Approximate values from a learned model for known or invented materials (not simulated directly)

NiMnO3 (space group Pnna); ML-r²SCAN+U; average electron effective mass 2.33 mₑ
Rb$_2$Sr$_3$Br$_8$ (space group C2/m); ML-r²SCAN+rVV10; average electron effective mass 0.42 mₑ
Rb$_2$PdRh$_2$S$_4$ (space group Fmmm); ML-r²SCAN, without spin-orbit coupling, over all directions; average electron effective mass 1.63 mₑ
KLiAgSbS$_4$ (space group Pmmm); ML-r²SCAN+rVV10; average electron effective mass 0.60 mₑ
ZnRh2SnO6 (space group P21); ML-r²SCAN+rVV10; average electron effective mass 1.23 mₑ
CsBe2Al7V2O18 (space group R-3m); ML-r²SCAN; average electron effective mass 13.3 mₑ
CsCdGaF6 (space group Imma); ML-r²SCAN; average electron effective mass 0.52 mₑ
NiMnAl$_2$O$_6$ (space group P-1); ML-r²SCAN+U; average electron effective mass 4.3 mₑ
C8H8DyWO9 (space group P-1); ML-r²SCAN+rVV10; average electron effective mass 7.7 mₑ
Sc$_2$Si$_2$O$_7$ (space group C2/m); ML-r²SCAN+rVV10; average electron effective mass 2.25 mₑ
N$_9$H$_{16}$DyNaO$_9$ (space group P-1); ML-r²SCAN+rVV10; average electron effective mass 18.8 mₑ
Ca$_{12}$Ti$_2$As$_6$Pb$_2$O$_{11}$ (space group P-1); ML-r²SCAN; average electron effective mass 0.61 mₑ
Ba$_4$SnS$_5$ (space group I4); ML-r²SCAN+rVV10; average electron effective mass 0.49 mₑ
Na$_3$UGe$_2$Te$_6$ (space group C2/m); ML-r²SCAN+rVV10; average electron effective mass 7.5 mₑ
CsKS (space group Pnma); ML-r²SCAN+rVV10; average electron effective mass 0.35 mₑ
Mg$_2$Bi$_2$O$_7$ (space group C2/m); ML-r²SCAN+U; average electron effective mass 0.34 mₑ
RbZnAs (space group P6$_3$/mmc); ML-r²SCAN; average electron effective mass 0.090 mₑ
Li$_3$AgTe$_2$ (space group Ibam); ML-r²SCAN; average electron effective mass 0.39 mₑ
NaMg$_2$ClO$_6$ (space group Pnnm); ML-r²SCAN; average electron effective mass 0.68 mₑ
CaLa$_2$MgS$_5$ (space group Pc); ML-r²SCAN; average electron effective mass 0.73 mₑ
AgTcO$_4$ (space group I4$_1$/a); ML-r²SCAN; average electron effective mass 1.42 mₑ
Zn(OH)$_2$ (space group C2/m); ML-r²SCAN+U+rVV10; average electron effective mass 0.39 mₑ
Li2CuSnBS5 (space group C2221); ML-r²SCAN; average electron effective mass 0.56 mₑ
C$_{10}$H$_{11}$ClO$_3$ (space group Cc); ML-r²SCAN+rVV10; average electron effective mass 7.3 mₑ
Ca$_6$ScSn$_3$P$_9$ (space group Cm); ML-r²SCAN+rVV10; average electron effective mass 0.42 mₑ
Rb2TeCl4 (space group I4/mmm); ML-r²SCAN+rVV10; average electron effective mass 0.86 mₑ
BaSr$_2$Ge$_3$S$_9$ (space group P-1); ML-r²SCAN+rVV10; average electron effective mass 1.51 mₑ
La$_2$CdPdO$_6$ (space group P2$_1$/c); ML-r²SCAN; average electron effective mass 1.76 mₑ
Na3P3O9·6H2O (space group P-1); ML-r²SCAN+rVV10; average electron effective mass 0.53 mₑ
Ni$_2$MoO$_4$(SeO$_3$)$_2$ (space group R3); ML-r²SCAN; average electron effective mass 6.4 mₑ
BePdF$_6$ (space group P-31c); ML-r²SCAN; average electron effective mass 8.3 mₑ
Sm2MgSiO6 (space group P21/c); ML-r²SCAN; average electron effective mass 1.46 mₑ